Surrogate-model predictions for possibly hypothetical materials (not simulated directly):

[ML-r2SCAN meta-GGA] Fe3Bi gate electrode on amorphous ZrO2 (remark: a learned potential made the glass): work of separation with slabs frozen at the interface geometry = 0.22 J m⁻²
[ML-r²SCAN+rVV10] interface between Nb(110) and MgAl2O4(001) (remark: this method failed a lab check): ideal work of separation (W_sep) = 1.00 J m⁻²